| Crystal | Method | Remark | Mean coordination of the cations |
|---|---|---|---|
| glassy Bi12.7P10.5Zn7.9La6.4O62.6 | ML-r2SCAN+rVV10 | a learned potential made the glass | 5.1 |
| glassy La40.9Al4O30.3N24.8 | ML-r2SCAN+rVV10 | a learned potential made the glass | 5.4 |
| amorphous Al53Ta47 oxide | ML-r2SCAN+rVV10 | a learned potential made the glass | 5.1 |
| glassy Hf14.9Si10.7Al9.9O61.2N3.2 | ML-r2SCAN+rVV10 | a learned potential made the glass | 5.1 |
| glassy Al28.6Si5.7Ti3.8O61.9 | ML-r2SCAN+rVV10 | a learned potential made the glass | 4.6 |
| glassy (Sn0.51Si0.37Ge0.12)O2 | ML-r2SCAN+rVV10 | a learned potential made the glass | 4.9 |
| glassy Hf21.4Lu6.9Zr6.2O65.5 | ML-r2SCAN+rVV10 | a learned potential made the glass | 6.4 |
| amorphous Sr46Si44Ni10 oxide | ML-r2SCAN+rVV10 | a learned potential made the glass | 5.4 |